According to ML-DFT-r2SCAN, Fe0.85Ni0.03B0.12 amorphous alloy (remark: a learned potential made the glass) has a density (d) of 7.51 g/cm^3.
At the ML-r²SCAN+rVV10 level, monoclinic LaSnF5 in No. 15 shows a predicted band gap Eg of 4.24 eV.
According to ML-DFT-r2SCAN, orthorhombic La2CuHgS5 in No. 36 has a shear modulus of elasticity of 25.4 GPa.
According to ML-r²SCAN+rVV10 with HSE06 band edges, a film of Pt(001) on CaF2(111) has a Schottky barrier Φn of 4.92 eV.
According to ML-DFT-r2SCAN, triclinic Sc6Mn6Fe3Ge4 in No. 1 has a plasma frequency of 1.16 eV.
According to ML-DFT-r2SCAN, (Po,V)Ox-inserted amorphous SiO2/HfO2 (inserted cations: 50% Po, 50% V) (remark: a learned potential made the glass; this method failed a lab check; the HfO2 is largely crystalline) has a Vt shift of -0.791 V.
According to ML-r²SCAN+rVV10 with HSE06 band edges, Pb2OClF(001)/BaAl2O4(0001) has a hole barrier from the film into the substrate of 0.62 eV.
At the ML model of the study of adsorption in HSE06 (starting from r²SCAN's structures) level, the hexagonal Ti11In13Ir4 (11-20) surface in No. 194 shows an Ead of H using HSE06 of -0.91 eV.
According to ML-DFT-r2SCAN, trigonal CaCuAuP in No. 164 has a plasma frequency of 4.41 eV.
According to ML-DFT-r2SCAN, cubic In3CrO6 in No. 206 has a heat of formation of -1.96 eV per atom.
According to ML-r²SCAN+rVV10 with HSE06 band edges, a film of NiAl(110) on La-ended La2SiO5(010) has a Schottky barrier Φn of 2.22 eV.
At the ML-r²SCAN+U, with HSE06's ε∞ level, triclinic Gd3TiO6 in No. 2 shows a low-frequency dielectric constant of 17.1.
At the ML-HSE06, on the structure from r²SCAN level, monoclinic RhTa7Nb7TcO40 in No. 8 shows a high-frequency relative permittivity of 4.36.
According to ML-r²SCAN+rVV10, a film of Au(111) on Co-ended CoSi(111) (remark: this method failed a lab check) has an ideal work of separation of 2.52 J/m2.
At the ML-DFT-r2SCAN level, SrCa3V2SnAs in C222 shows a predicted band gap Eg of 0.00 eV.
According to ML-DFT-r2SCAN, the hexagonal ThCo2Ge3 (11-20) surface in No. 191 has a surface energy γ of 1.25 J/m2.